Estimates for ideal, clean interfaces

Compound, Method, Remark, Result
tetragonal Mo₃B₂(100) on cubic Pt(100), surrogate r2SCAN+rVV10, -, work of separation (WoS) 5.3 J/m^2
Fm-3m Cu(100) on Cmce LaOS(111), surrogate r2SCAN+rVV10, this method failed a lab check: work of separation, work of separation (WoS) 1.2 J/m^2
C2/c LuNbO4(22-1) on I4/mcm SrS2(100), surrogate r2SCAN+rVV10, -, work of separation (WoS) 1 J/m^2
orthorhombic AlO₂H(100) on tetragonal Sr₂ZnN₂(001), surrogate r2SCAN+rVV10, -, work of separation (WoS) 0.9 J/m^2
cubic ThTe(110) on cubic HfMo₂(110), surrogate r2SCAN+rVV10, -, work of separation (WoS) 3 J/m^2
cubic YAg(100) on cubic V₃Sb(100), surrogate r2SCAN+rVV10, -, work of separation (WoS) 3.2 J/m^2
hexagonal Pd₂Ge(11-21) on hexagonal Cd(0001), surrogate r2SCAN+rVV10, -, work of separation (WoS) 1.8 J/m^2
hexagonal SrPd₅(11-21) on cubic LuPd(110), surrogate r2SCAN+rVV10, -, work of separation (WoS) 3.2 J/m^2
hexagonal Ti₂AlN(0001) on tetragonal TiAl₃(112), surrogate r2SCAN+rVV10, -, work of separation (WoS) 3.9 J/m^2
P63/mmc Dy(0001) on I4/mcm Co2B(101), surrogate r2SCAN+rVV10, -, work of separation (WoS) 4 J/m^2
Pt(111) on a CaO(001) (rock salt structure) substrate, surrogate r2SCAN+rVV10, this method failed a lab check: a work of adhesion's change between two substrates, interfacial cleavage energy 1.2 J/m^2
orthorhombic PtSi(100) on hexagonal Ti₂InN(0001), surrogate r2SCAN+rVV10, -, work of separation (WoS) 4.5 J/m^2
cubic TbZn(110) on trigonal CaZn₂As₂(0001), surrogate r2SCAN+rVV10, this method failed a lab check: work of separation, work of separation (WoS) 1.7 J/m^2
cubic DyH₂(110) on hexagonal ZrNi₃(0001), surrogate r2SCAN+rVV10, -, work of separation (WoS) 2.5 J/m^2
Pm-3m RuAl(111) on Fm-3m Ag(110), surrogate r2SCAN+rVV10, -, work of separation (WoS) 2.7 J/m^2
orthorhombic FeB(110) on orthorhombic BaCu₂Se₂(001), surrogate r2SCAN+rVV10, this method failed a lab check: work of separation, work of separation (WoS) 2 J/m^2
orthorhombic PtSi(011) on orthorhombic Sr₃P₄(010), surrogate r2SCAN+rVV10, this method failed a lab check: work of separation, work of separation (WoS) 1.3 J/m^2
cubic Ta(110) on orthorhombic Zr₃AlN(010), surrogate r2SCAN+rVV10, -, work of separation (WoS) 4.4 J/m^2
Fm-3m Ag(110) on Cmce Ga(001), surrogate r2SCAN+rVV10, -, work of separation (WoS) 1.6 J/m^2
cubic LiGa(110) on tetragonal Sn(110), surrogate r2SCAN+rVV10, -, work of separation (WoS) 1.2 J/m^2
trigonal Ge₂Sb₂Te₅(0001) on SiO₂(110) (I-42d), surrogate r2SCAN+rVV10, -, work of separation (WoS) 0.3 J/m^2
hexagonal Ti₅Si₃(10-10) on cubic GaP(100), surrogate r2SCAN+rVV10, this method failed a lab check: work of separation, work of separation (WoS) 3 J/m^2
C2/m TaAs2(20-1) on Pm-3m NdCd(100), surrogate r2SCAN+rVV10, -, work of separation (WoS) 2.8 J/m^2
cubic Cu(111) on trigonal Cs₂PtC₂(10-10), surrogate r2SCAN+rVV10, this method failed a lab check: work of separation, work of separation (WoS) 0.6 J/m^2
trigonal Ag₂F(10-10) on hexagonal Tl(0001), surrogate r2SCAN+rVV10, -, work of separation (WoS) 1.2 J/m^2
TiAl(101) on a MgSiN₂(100) (β-NaFeO2 structure) substrate, surrogate r2SCAN+rVV10, this method failed its lab check, interfacial cleavage energy 2.6 J/m^2
cubic LaS(100) on cubic YPd₃(100), surrogate r2SCAN+rVV10, -, work of separation (WoS) 2.6 J/m^2
Fm-3m Ir(111) on Fm-3m Li3Sb(100), surrogate r2SCAN+rVV10, this method failed a lab check: work of separation, work of separation (WoS) 2.3 J/m^2
orthorhombic Sr₂Sn(100) on cubic RbCl(100), surrogate r2SCAN+rVV10, -, work of separation (WoS) 0.3 J/m^2
tetragonal ZrSiS(001) on cubic Nb₃Al₂C(100), surrogate r2SCAN+rVV10, -, work of separation (WoS) 1.8 J/m^2
P6/mmm YCo5(11-21) on Cmcm Pd3S(110), surrogate r2SCAN+rVV10, -, work of separation (WoS) 3.5 J/m^2
hexagonal Cd(10-11) on hexagonal Tm(0001), surrogate r2SCAN+rVV10, -, work of separation (WoS) 2.3 J/m^2